# ML estimates for known or invented materials

Task: estimate the ML-r²SCAN+rVV10 result for trigonal CuScS2(11-20)/TiO2(100) (P4_2/mnm) (remark: this method failed a lab check).
Answer: work of separation (WoS) 0.73 J m-2

Q: What does ML-r²SCAN give for the (001) surface of ScFeB2 in Pnma?
A: The γ_surf is 2.60 J m-2.